# Surrogate-model predictions for materials that may not exist (not first-principles results)

When a β-KBiS2(10-14)/orthorhombic antiperovskite Sr3SiO(100) junction is calculated with ML-r2SCAN+rVV10 with HSE06 band edges, the valence band offset Ev(film) − Ev(substrate) is -2.2 eV. When the Mg7In2 (2-1-11) surface (P-31m) is calculated with ML-RPBE, the N adsorption energy (RPBE) is -0.5 eV. We ran ML-r2SCAN+rVV10 on Sr3Ca3Cd4Hg2S12 (P-1) and found that its effective hole mass is 1.6 mₑ. We ran ML-r2SCAN+rVV10 on the Li2GeSeS2 (100) surface (Pm-3m) and found that its VBM depth below vacuum is 5.8 eV.